These notes report only estimates from a machine-learned model of what the named methods would give, not calculations or measurements. Some random noise has been added.

If ML-predicted HSE06 is used for silicon with an interstitial Ti atom sitting right next to the Sb-on-Si substitution, the resulting neutral-pair binding energy (positive when the pair is more stable than its separate neutral parts) is about 0.3 eV.
[ML-predicted HSE06] The binding energy (energy released when two neutral defects form a neutral pair) for substitutional W on the Ga site with Ta at a site normally held by Ga as its nearest neighbour in zinc-blende GaSb is 0.4 eV.
ML-predicted r2SCAN interfacial segregation energy (energy at the preferred interface site, taking the semiconductor interior as zero) for an extra C atom between lattice sites at the plane of contact between amorphous Hf0.7Ga0.3O1.85 and SiGe3(001) (remark: an idealized interface; a learned potential made the glass): about -0.43 eV.
With ML-predicted r2SCAN, the dopant segregation energy for Na at an interstitial site at the boundary between SiGe(110) and a film of Zr2Si (remark: an idealized interface) is -0.95 eV.
Going by ML-predicted r2SCAN, the relaxed work of separation (cost per unit area of detaching the film, with the impurity on the more favourable face) for the CuAu(101)/Ti-ended TiB2(0001) (aluminium diboride structure) junction incorporating 5.3e14 Cr atoms per square centimetre (remark: not checked against measurements) should be 3.2 J/m².
Using ML-predicted HSE06, we find that the defect-pair binding energy for a complex of the Mo_i defect and Re substituting for Ge at nearest-neighbour separation in Ge (Fd-3m) (remark: all defects neutral) is 2.27 eV.
The interfacial work of separation that ML-predicted r2SCAN+rVV10 assigns to the Cu(111)/TaN-ended ε-TaN-type TaN(11-21) junction incorporating 12.9 atoms of Cl per square nanometre (remark: this method has passed no lab check, and failed one on pairs that react) is 2.0 J/m2.
What does ML-predicted r2SCAN+rVV10 give for the separation energy per unit area (after relaxation, impurity kept on the side that minimizes the energy) of the NiAl(110)/rock salt-type HfN(001) junction incorporating 0.44 ML of O (remark: this method has passed no lab check, and failed one on pairs that react)? about 1.9 J/m².
This section concerns Nb at an interstitial site at the interface that Ge(001) forms with alpha-FeSi2 (remark: an idealized interface), whose dopant segregation energy (positive if the dopant prefers the semiconductor interior to every interface site) in ML-predicted r2SCAN is -3.69 eV.
ML-predicted r2SCAN+rVV10 work of separation for Ni(111) on Al2O3(11-20) (corundum structure) with a sheet density of 7.0e14 Mg atoms per cm² where the two meet (remark: this method failed a lab check: a work of adhesion's change between two substrates): 2.0 J/m².
ML-predicted r2SCAN work of separation for Sr(001) deposited over S at a dose of 1.3e15 cm^-2 on YSi(010) (CrB structure) (remark: not checked against measurements): 0.0 J/m2.
Based on ML-predicted r2SCAN, the segregation energy (final minus initial energy as the dopant leaves the semiconductor interior for the best interface site) for the Ti_i defect at the interface between Ti2Cu3 and Si(110) (remark: an idealized interface) is estimated at -1.4 eV.
Within ML-predicted HSE06, the binding energy (drop in energy from two distant neutral defects to one neutral pair) for the S_Si substitutional defect and interstitial Na in adjacent positions in the Si lattice comes to about 1.1 eV.
For Pt occupying one Ge site and one As atom in place of a host Ge atom in adjacent positions in the rutile GeO2 lattice (remark: all defects neutral), the ML-predicted HSE06 pair binding energy is 2.82 eV.
The table lists the ML-predicted r2SCAN+rVV10 relaxed work of separation (cost per unit area of detaching the film, with the impurity on the more favourable face) for the Ag(111)/Sr2TiO4(001) (K2NiF4 structure) boundary decorated with Si at 10.0 atoms per nm² (remark: this method failed a lab check: a work of adhesion's change between two substrates) as about 1.25 J/m².
